Estimates, from a fitted model

Columns: ML-estimated static dielectric constant; ML-estimated Debye temperature [K]
AlS6TaV (P42/mnm, #136), 31.0 308
Ba2TbCe0.0171Gd0.0009NbO6.04, 41.6 422
Fe2Ga2S7Sr, 11.9 269
C2O6SrZn, 8.7 438
BiNaO4Si, 14.9 368
Cs4CuBr6O12, 6.2 152
TbBa2Ce0.0036Pr0.0144NbO6.04, 41.3 420
In1.4Rh0.6Se3, 18.5 195